Task: estimate the ML-HSE06 on a learned potential's paths result for interstitial Ba (Ba_i) diffusion in BaSr4W3Se5S10 (#71) (ion charge: 3, path: the easiest).
Answer: migration barrier 0.81 eV

Q: What does ML-r2SCAN+rVV10 give for 49.6Ta2O5·34.7HfO2·15.7La2O3 glass (remark: a learned potential made the glass)?
A: The Young's modulus is 98 GPa.

Task: estimate the ML-r2SCAN result for Hf-doped Ag at 600 K.
Answer: free energy of segregation to grain boundaries -0.09 eV

Q: What does ML-HSE06 give for calcium bismuth antimonide (CaBi2Sb) (#123)?
A: The predicted band gap is 0.00 eV.